Rough figures, taken from calculations and perturbed at random.

Estimated Φ<sub>Bn</sub> shift for In_Si at the a-Ti<sub>0.50</sub>Si<sub>0.50</sub>/Si contact (plane 5, site 1, 4 Si neighbours, sample 10) (approximate r2SCAN (VASP, relaxed)): about 0.8 eV.
In the case of the C dopant occupying Si site 4 in plane 2 of an amorphous Ti<sub>0.50</sub>Si<sub>0.50</sub> contact to Si (3 Ti and 3 Si nearest neighbors, sample 14), the Φ<sub>Bn</sub> shift from approximate r2SCAN (Ansatz, unrelaxed) is about 0.0 eV.
For the Φ<sub>Bn</sub> shift of Ga_Si at the a-Ti<sub>0.50</sub>Si<sub>0.50</sub>/Si contact (plane 3, site 2, 4 Si neighbours, sample 22), approximate r2SCAN (VASP, relaxed) yields about 0.6 eV.
Q: What is the approximate HSE06 + SOC Φ<sub>Bn</sub> shift for substitutional B on Si site 1 of plane 1, with 4 Si nearest neighbors, in wide sample 4 of an amorphous Ti<sub>0.50</sub>Si<sub>0.50</sub> contact to Si? A: 0.05 eV.
The Φ<sub>Bn</sub> shift obtained with approximate r2SCAN (VASP, relaxed, cells: 2, spin orbit: False) for the Sb-doped a-Ti<sub>0.62</sub>(Si,Ge)0.38/Si<sub>0.5</sub>Ge<sub>0.5</sub> interface (sample 3, dopant on Si site 1 in layer 1, coordination 3 Ti + 2 Ge + 1 Si) is 0.1 eV.
Question: For Se for Ge in the film (site 2, with 2 Ni and 3 Ge as neighbours) at a contact of amorphous Ni0.50Ge0.50 on Ge, sample 3, what is the Φ<sub>Bn</sub> shift in approximate r2SCAN (Ansatz, on VASP's structure, cutoff ev: 520)? Answer: -0.20 eV.
Density functional theory with approximate r2SCAN (VASP, relaxed, force limit: 0.01) puts the Φ<sub>Bn</sub> shift for sample 3 of Si<sub>0.5</sub>Ge<sub>0.5</sub> contacted by amorphous Ti<sub>0.33</sub>(Si,Ge)0.67 with the Si atom at site 1 of plane 1 (adjacent to 1 Ge and 3 Si) replaced by Ga at about 0.3 eV.
If you need the Φ<sub>Bn</sub> shift for sample 11 of Si<sub>0.5</sub>Ge<sub>0.5</sub> contacted by amorphous Ti<sub>0.50</sub>(Si,Ge)0.50 with the Si atom at site 2 of plane 1 (adjacent to 2 Ge and 2 Si) replaced by Sb, approximate r2SCAN (VASP, relaxed) gives -0.37 eV.
For the Φ<sub>Bn</sub> shift for a-Ti<sub>0.50</sub>(Si,Ge)0.50/Si<sub>0.5</sub>Ge<sub>0.5</sub> contact sample 9 with Ga incorporated on Ge site 4 (layer 1, neighbouring atoms: 3 Ti, 2 Ge, 1 Si), the approximate HSE06 (VASP, unrelaxed, k points: 2) value is 0.3 eV.
